Surrogate-model predictions

- 4H-SiC (No. 186), Pt replacing Si neighboring S replacing Si (Pt(Si)–S(Si)): ML-estimated HSE (remark: shallow levels aren't counted) (-/2-) thermodynamic transition level above the valence band edge 2.87 eV
- α-Al2O3 (No. 167), Cl replacing O neighboring a Fe interstitial (Cl(O)–Fe(i)): surrogate HSE pairing energy (Cl(O) (q = +1) + Fe(i) (q = +2) → (Cl(O)–Fe(i)) (q = +3), positive if bound) -0.62 eV